Estimates, from a fitted model

For each compound: ML-estimated Debye temperature Θ_D [K]; ML-estimated thermal conductivity [W/(m K)]; ML-estimated highest phonon frequency [cm⁻¹]
SbTmPt: 259 3.01 173
orthorhombic TbSiRh (Pnma): 336 12.1 332
CaRh4Si4: 433 20.0 445
HfZrFe: 263 12.0 240
Au0.29Pt0.71Te2: 194 2.31 169
InAs0.58Sb0.42: 224 7.6 216
Hf1.96Mn0.8755Sc0.1545Sn1.01 (Fm-3m): 269 5.1 254
CaSi2(CoO4)2: 500 2.88 1010
La0.9Ce0.1Cu2: 195 17.8 194
hexagonal NdRu3C2 (P6/mmm): 406 13.9 719
PtRuVSi: 303 4.88 351
Re7Rh3: 431 49.4 213
GdRh3C0.56B0.44: 313 10.7 580